Approximate values: calculated results with some random noise added.

For the metastable transition level below conduction band (+2/+1) of Al_{Hf}-Al_{Hf} in m-hafnium oxide (remark: the host may rearrange around Al_Hf–Al_Hf(+2); a lower state of Al_Hf–Al_Hf(+2) may be missing), approximate HSE06 yields about 4.5 eV.
The approximate HSE06 prediction for the metastable transition level below conduction band (-1/-2) of Va_{Al}-Hᵢ in rhombohedral lanthanum aluminate is 4.3 eV.
Next is Sr_{La}-Va_{La} in rhombohedral lanthanum aluminate (remark: Sr_La–v_La(0) has rearranged away from the named sites; the host may rearrange around Sr_La–v_La(0)), where approximate HSE06 puts the metastable transition level below conduction band (0/-1) at 4.65 eV.
For the metastable transition level below conduction band (0/-1) for B_{Si}-N_{O} in zircon-type hafnium silicate, the approximate HSE06 value is 4.70 eV.
The short answer is that the approximate HSE06 metastable transition level below conduction band (+5/+4) for C_{O}-Ti_{Hf} in monoclinic hafnium oxide (P2₁/c, monoclinic) is about 4.2 eV.
Here the metastable transition level below conduction band (+2/+1) for O_{C}-P_{C} in 4H-silicon carbide (P6₃mc, hexagonal) is given by approximate HSE06 as about 1.87 eV.
If you need the metastable transition level below conduction band (+2/+1) for In on Cd's site next to In on Cd's site in zinc-blende CdTe (F-43m), approximate HSE06 gives about -0.2 eV.
Within approximate HSE06, the metastable transition level below conduction band (0/-1) for Ge_{Y}-Va_{O} in cubic yttrium oxide comes to about 1.07 eV.
When Mg on Ti's site next to interstitial H in tetragonal SrTiO3 (I4/mcm) (remark: sensitive to the host's soft mode; the perfect host can distort, which the reference lacks) is treated with approximate HSE06, the metastable transition level below conduction band (0/-1) is about 3.49 eV.
For an Oᵢ center in ferroelectric orthorhombic hafnium oxide (remark: the host may rearrange around O_i(+2)), approximate HSE06 gives the metastable transition level below conduction band (+2/+1) as about 5.2 eV.
With exchange and correlation described by approximate HSE06, the metastable transition level below conduction band (-4/-5) for Va_{La}-Va_{O} in A-type lanthanum oxide (remark: v_La–v_O(-5) may not be converged) is about 0.25 eV.
Within the approximate HSE06 approximation, the metastable transition level below conduction band (+1/0) for O on P's site next to Si on Ga's site in zinc-blende GaP (F-43m) takes the value about 1.4 eV.
Applied to Oᵢ-Oᵢ in 4H-silicon carbide (remark: O_i–O_i(+2) can rearrange into a lower defect), approximate HSE06 gives the metastable transition level below conduction band (+2/+1) as 2.26 eV.
Based on approximate HSE06, the metastable transition level below conduction band (0/-1) for Si_{Ga}-Va_{In} in IGZO (P2/m, monoclinic, ordered alloy phase) (remark: Si_Ga–v_In(0) can rearrange into a lower defect; Si_Ga–v_In can rearrange into a lower defect) is estimated at 2.16 eV.
Checked the approximate HSE06 metastable transition level below conduction band (-3/-4) for Ca_{La}-Va_{Al} in rhombohedral perovskite lanthanum aluminate and got 4.2 eV.
Checked the approximate HSE06 metastable transition level below conduction band (+3/+2) for Sn on Zn's site next to Sn on Zn's site in wurtzite ZnO (P63mc) and got about 0.96 eV.
Note that the approximate HSE06 metastable transition level below conduction band (+3/+2) for Al_{Zn}-Va_{Te} in zinc-blende ZnTe (remark: Al_Zn–v_Te can rearrange into a lower defect) is about 2.08 eV.
With approximate HSE06, the metastable transition level below conduction band (-1/-2) for N_{O}-Si_{Y} in cubic yttrium oxide (Ia3̄, cubic) is 0.76 eV.
